Estimated by a model fitted to DFT

We ran estimated HSE06 on the Hf vacancy and the Be_Hf substitutional defect side by side in monoclinic HfO2 and found that its energy gain upon Be_Hf(-2) + v_Hf(-2) → Be_Hf–v_Hf(-4) is 0.6 eV. We ran estimated HSE06 on Ti on La's site next to Zr on La's site in rhombohedral LaAlO3 and found that its energy lowering upon pairing, Ti_La(-1) + Zr_La(0) → Ti_La–Zr_La(-1) is 0.27 eV.